Output of a DFT surrogate for materials that may not exist:

Calculations on DyAl2GaO6 (Cccm) with ML-r2SCAN meta-GGA yield a cohesive energy of 6.29 eV/atom.